ML estimates (not first-principles results)

Crystal & Method & Remark & Static dielectric constant ε_0 \\
\hline
a-P0.7B0.3Ox & ML-r2SCAN meta-GGA & a learned potential made the glass & 4.68 \\
amorphous germanium oxynitride (GeO0.8N0.8) & ML-r2SCAN meta-GGA & a learned potential made the glass & 9.7 \\
amorphous Ba74Pb10Hf9Ti7 oxide & ML-r2SCAN meta-GGA & a learned potential made the glass & 17.0 \\
a-P0.26B0.27Si0.25Al0.22Ox & ML-r2SCAN meta-GGA & a learned potential made the glass & 4.18 \\
a-Al–Ti–Se (55 at.% Al, 5 at.% Ti and 40 at.% Se) & ML-r2SCAN meta-GGA & a learned potential made the glass & 11.2 \\
a-ScAlOx (Sc:Al = 71:29) & ML-r2SCAN meta-GGA & a learned potential made the glass & 16.7 \\
a-Si0.41Ta0.31Al0.28Ox & ML-r2SCAN meta-GGA & a learned potential made the glass & 7.38 \\
a-Sn0.38In0.32Al0.3Ox & ML-r2SCAN meta-GGA & a learned potential made the glass & 13.5 \\
a-Na0.66Y0.29La0.05Ox & ML-r2SCAN meta-GGA & a learned potential made the glass & 12.4 \\
a-Si0.46La0.44Al0.1Ox & ML-r2SCAN meta-GGA & a learned potential made the glass & 13.1 \\
amorphous H39C28Si33 at 2.104 g/cm³ & ML-r2SCAN meta-GGA & a learned potential made the glass & 6.83 \\
amorphous In62Zn23W15 oxide & ML-r2SCAN meta-GGA & a learned potential made the glass & 16.9 \\
amorphous S18Ge33Se27Te22 & ML-r2SCAN meta-GGA & a learned potential made the glass & 12.6 \\
a-Ta0.48Ba0.27Si0.25Ox & ML-r2SCAN meta-GGA & a learned potential made the glass & 12.7 \\
amorphous Si76Pt24 at 2.448 g/cm³ & ML-r2SCAN meta-GGA & a learned potential made the glass & 17.7 \\
amorphous hafnium silicon aluminum oxynitride (Hf0.55Si0.35Al0.1O1.467N0.322) & ML-r2SCAN meta-GGA & a learned potential made the glass & 13.1 \\
a-SiNbLaOx (Si:Nb:La = 90:8:2) & ML-r2SCAN meta-GGA & a learned potential made the glass & 4.47 \\
a-Sb–P (17 at.% Sb and 83 at.% P) & ML-r2SCAN meta-GGA & a learned potential made the glass & 17.7 \\
a-B0.71Ca0.29Ox & ML-r2SCAN meta-GGA & a learned potential made the glass & 6.98 \\
a-Al0.53Si0.29Lu0.18Ox & ML-r2SCAN meta-GGA & a learned potential made the glass & 8.0 \\
a-Al–Ge–As (34 at.% Al, 40 at.% Ge and 26 at.% As) & ML-r2SCAN meta-GGA & a learned potential made the glass & 16.5 \\
a-Ag–Ge–Sb–Se (4 at.% Ag, 23 at.% Ge, 9 at.% Sb and 64 at.% Se) & ML-r2SCAN meta-GGA & a learned potential made the glass & 12.5 \\
a-Si0.69La0.22Zr0.09Ox & ML-r2SCAN meta-GGA & a learned potential made the glass & 8.8 \\
a-Y0.49Zr0.36Sr0.15Ox & ML-r2SCAN meta-GGA & a learned potential made the glass & 19.2 \\